Machine-learning estimates, not calculations

Within ML-predicted r2SCAN+rVV10, columbite CaNb<sub>2</sub>O<sub>6</sub> (010) with a cubic LaAlO<sub>3</sub> (110) overlayer is found to have an interfacial work of separation of 1.93 J/m2.
fcc Pd (111) with a hexagonal NbSe<sub>2</sub> (0001) overlayer was studied in ML-predicted r2SCAN+rVV10, where its interfacial work of separation equals 1.76 J/m2.
orthorhombic AlGaN<sub>2</sub> (010) [wurtzite (10-10)] with a tetragonal Ir<sub>3</sub>Si (101) overlayer was studied in ML-predicted r2SCAN+rVV10 (remark: this method failed a lab check: work of separation), where its interfacial work of separation equals 2.72 J/m2.
Within ML-predicted r2SCAN+rVV10, the Sr (111)–Mo<sub>2</sub>C (111) (ζ-Fe2N structure) interface (remark: this method has passed no lab check, and failed one on pairs that react) is found to have an interfacial work of separation of 2.16 J/m2.
I4/mmm TiAl3(001) on I41/a SrMoO4(001) was studied in ML-predicted r2SCAN+rVV10 (remark: this method failed a lab check: work of separation), where its interfacial work of separation equals 1.52 J/m2.
Within ML-predicted r2SCAN+rVV10, monoclinic AlNbO<sub>4</sub> (001) with a β-BaB<sub>2</sub>O<sub>4</sub> (11-20) overlayer is found to have an interfacial work of separation of 0.69 J/m2.
Within ML-predicted r2SCAN+rVV10, cubic PbS (100) with a hexagonal V<sub>2</sub>AlC (0001) overlayer (remark: this method failed a lab check: work of separation) is found to have an interfacial work of separation of 3.18 J/m2.
Within ML-predicted r2SCAN+rVV10, hexagonal perovskite Ba<sub>5</sub>Ta<sub>4</sub>O<sub>15</sub> (0001) with a hexagonal TiB<sub>2</sub> (0001) overlayer (remark: this method failed a lab check: work of separation) is found to have an interfacial work of separation of 0.85 J/m2.